Machine-learning estimates, not calculations

## ZrS2(0001)/AlF3(0001) junction
surrogate r²SCAN+rVV10 results
separation work: 0.15 J m⁻²

## TaIr3(111)/TaN(10-10) [P-6m2] junction
surrogate r²SCAN+rVV10 results
separation work: 3.13 J m⁻²